Machine-learned estimates follow: all values approximate what the named method would give, and none is a calculation or measurement. Some random noise has been added.

The estimated HSE06 value of the neutral-pair binding energy for Pd substituting for B next to interstitial Fe in BN (P63/mmc) is 2.8 eV.
The entry for the 1NN complex of the Ga monovacancy with an interstitial Sc atom in GaP (remark: all defects neutral) records the estimated HSE06 defect-defect binding energy as 5.1 eV.
The estimated HSE06 prediction for the binding energy (drop in energy from two distant neutral defects to one neutral pair) of a single B interstitial adjacent to substitutional Ge on the Mo site in MoS2 (P63/mmc) is about 3.5 eV.
Next is the first-neighbour pair formed by one Cl atom in place of a host P atom and Zn at a site normally held by In in zinc-blende InP, where estimated HSE06 puts the neutral-pair binding energy (positive when the pair is more stable than its separate neutral parts) at 2.0 eV.
For a single H atom replacing O in the first coordination shell of B at an interstitial site in bixbyite Y2O3, estimated HSE06 gives the neutral-state binding energy as 2.6 eV.
When an interstitial vanadium atom and Te occupying one O site on neighbouring sites in ZnO (P63mc) is treated with estimated HSE06, the neutral binding energy (referenced to the two isolated neutral defects, positive if pairing is favoured) is about 0.2 eV.
For a system consisting of a complex of Te substituting for As and substitutional Hf on the B site at nearest-neighbour separation in BAs (F-43m), the estimated HSE06 complex binding energy (sum of the two neutral formation energies minus that of the neutral pair) is about 1.2 eV.
Modelling a single H interstitial directly beside the Zn_Cu substitutional defect in Cu2O with estimated HSE06, one finds that the binding energy (separated minus paired, all defects neutral) is 1.6 eV.
In the estimated HSE06 description of the Sb_F substitutional defect and a vacancy on the F sublattice side by side in fluorite CaF2, the pair binding energy (energy of the isolated neutral defects minus that of the neutral pair) is about 2.8 eV.
Estimated pairwise binding energy for S on the O sublattice as a nearest neighbour of one Hf atom in an interstitial position in α-quartz SiO2 (remark: all defects neutral) (estimated HSE06): 0.5 eV.
Density functional theory with estimated HSE06 puts the binding energy (energy released when two neutral defects form a neutral pair) for a pair of adjacent defects in GaP comprising S occupying one P site and Au at a site normally held by Ga at 2.0 eV.
